Machine-learning estimates for possibly hypothetical materials

At the ML model of a learned potential level, a-Al$_{20.2}$Si$_{9.2}$Y$_{8.8}$O$_{61.8}$ shows a mass density (ρ) of 3.3 g/cc. According to an ML model of a learned potential, a-GaTeS (atomic ratio Ga:Te:S = 7:4:89) has a mass density (ρ) of 2.3 g/cc. According to an ML model of a learned potential, amorphous Sr38Si26La24Ta12 oxide has a mass density (ρ) of 5.0 g/cc. At the ML model of a learned potential level, a-GeSbTeSe (atomic ratio Ge:Sb:Te:Se = 30:26:30:14) shows a mass density (ρ) of 5.5 g/cc. According to an ML model of a learned potential, a-Si–Al–La–Sr–O–N (19 at.% Si, 12.8 at.% Al, 7 at.% La, 2.5 at.% Sr, 35.2 at.% O and 23.4 at.% N) has a mass density (ρ) of 3.7 g/cc. At the ML model of a learned potential level, amorphous Si15As13Te72 shows a mass density (ρ) of 5.0 g/cc. At the ML model of a learned potential level, a-GeAsSbSe (atomic ratio Ge:As:Sb:Se = 11:12:25:52) shows a mass density (ρ) of 4.8 g/cc. At the ML model of a learned potential level, a-Si–La–O–N (31.1 at.% Si, 4.2 at.% La, 56.9 at.% O and 7.8 at.% N) shows a mass density (ρ) of 2.9 g/cc. At the ML model of a learned potential level, amorphous Ga29S46Te25 shows a mass density (ρ) of 4.1 g/cc. According to an ML model of a learned potential, a-Al$_{19}$Ta$_{12.1}$Si$_{3.4}$O$_{65.5}$ has a mass density (ρ) of 4.7 g/cc. According to an ML model of a learned potential, amorphous As51Sr29Y20 oxynitride with 5% N has a mass density (ρ) of 4.3 g/cc. According to an ML model of a learned potential, a-Y–Sc–Si–O–N (15.7 at.% Y, 13.3 at.% Sc, 10.2 at.% Si, 54.7 at.% O and 6.1 at.% N) has a mass density (ρ) of 4.1 g/cc. According to an ML model of a learned potential, a-Si$_{23.3}$Sc$_{10.6}$Al$_{1.4}$O$_{64.7}$ has a mass density (ρ) of 2.6 g/cc. According to an ML model of a learned potential, a-Al–Si–La–O–N (30.9 at.% Al, 7.9 at.% Si, 2.9 at.% La, 41.3 at.% O and 16.9 at.% N) has a mass density (ρ) of 3.3 g/cc. At the ML model of a learned potential level, amorphous Ta54Si46 oxynitride with 20% N shows a mass density (ρ) of 5.1 g/cc. According to an ML model of a learned potential, a-Y$_{21.8}$Si$_{15.2}$O$_{63}$ has a mass density (ρ) of 4.2 g/cc. According to an ML model of a learned potential, a-GaAlTe (atomic ratio Ga:Al:Te = 9:9:82) has a mass density (ρ) of 5.4 g/cc. According to an ML model of a learned potential, amorphous As18Si4Se71Te7 has a mass density (ρ) of 4.2 g/cc. At the ML model of a learned potential level, a-Si$_{22.4}$Al$_{7.5}$La$_{5.7}$O$_{64.5}$ shows a mass density (ρ) of 3.0 g/cc. At the ML model of a learned potential level, a-Si–Mg–Sr–O–N (26 at.% Si, 9.2 at.% Mg, 6.7 at.% Sr, 38.3 at.% O and 19.7 at.% N) shows a mass density (ρ) of 3.1 g/cc. According to an ML model of a learned potential, a-GeTe (atomic ratio Ge:Te = 48:52) has a mass density (ρ) of 5.4 g/cc. According to an ML model of a learned potential, glassy Si0.17Sb0.13Te0.7 has a mass density (ρ) of 5.1 g/cc. At the ML model of a learned potential level, a-Y$_{21.2}$Al$_{14.1}$Si$_{3.9}$O$_{60.8}$ shows a mass density (ρ) of 4.2 g/cc. At the ML model of a learned potential level, amorphous Ge29As16Si18S37 shows a mass density (ρ) of 3.1 g/cc. At the ML model of a learned potential level, amorphous Mg51As46Al3 oxynitride with 9% N shows a mass density (ρ) of 3.6 g/cc. According to an ML model of a learned potential, a-Si–Sc–O–N (35.9 at.% Si, 1.1 at.% Sc, 42.2 at.% O and 20.8 at.% N) has a mass density (ρ) of 2.6 g/cc. According to an ML model of a learned potential, amorphous Ge16Si9Se38Te37 has a mass density (ρ) of 4.4 g/cc. According to an ML model of a learned potential, amorphous Si49Mg39Ti12 oxide has a mass density (ρ) of 2.7 g/cc. According to an ML model of a learned potential, a-Si$_{16}$La$_{9.4}$Sc$_{8.3}$Ti$_{2.5}$O$_{63.7}$ has a mass density (ρ) of 3.9 g/cc. At the ML model of a learned potential level, amorphous Ge9As12Te79 shows a mass density (ρ) of 5.5 g/cc. At the ML model of a learned potential level, a-Sr$_{21.1}$Mg$_{13.5}$Si$_{10.3}$O$_{55.2}$ shows a mass density (ρ) of 3.7 g/cc. At the ML model of a learned potential level, amorphous Se62Mg38 oxide shows a mass density (ρ) of 3.5 g/cc.